Machine-learning estimates, not calculations

Crystal, Theory, Work of interfacial separation [J/m²]
cubic HoTl(100) deposited on cubic ZrMo2(110), estimated r²SCAN+rVV10, 3.53
cubic Laves phase YPt2(100) deposited on hexagonal Dy(10-10), estimated r²SCAN+rVV10, 3.39